Estimates for ideal, clean interfaces

- MgAl2Se4(0001) with a Ni3C(01-12) overlayer: ML-predicted r2SCAN+rVV10 (remark: this method failed a lab check: work of separation) W_sep 0.98 J/m2
- InGaSb2(100) [zincblende (110)] with an YH2(111) overlayer: ML-predicted r2SCAN+rVV10 (remark: this method failed a lab check: work of separation) W_sep 1.2 J/m2
- Ge2As2Te5(0001) with a Zr5Te6(10-10) overlayer: ML-predicted r2SCAN+rVV10 (remark: this method failed a lab check: work of separation) W_sep 0.37 J/m2
- NiSi2(111) with a Ni3C(01-12) overlayer: ML-predicted r2SCAN+rVV10 W_sep 4.18 J/m2